Estimated by a model fitted to DFT

| compound | symmetry | system | method | result |
|---|---|---|---|---|
| ZnTe | - | beryllium-chlorine pair (Be_Zn–Cl_Te) | estimated HSE | binding energy (positive if they attract) (Fermi level at the valence band's top) 0.15 eV |
| GaSb | - | boron-beryllium pair (B_Ga–Be_Ga) | ML-HSE | binding energy (positive if they attract) (between neutral defects) -0.08 eV |
| cubic Y2O3 | Ia-3 | C on Y's site next to interstitial Na | surrogate HSE | binding energy (positive if they attract) (C_Y(-1) + Na_i(+1) → C_Y–Na_i(0)) 1.24 eV |
| monoclinic HfO₂ | - | tantalum-lithium pair (Ta_Hf–Liᵢ) | ML-predicted HSE | binding energy (positive if they attract) (Ta_Hf(-1) + Li_i(0) → Ta_Hf–Li_i(-1)) 0.42 eV |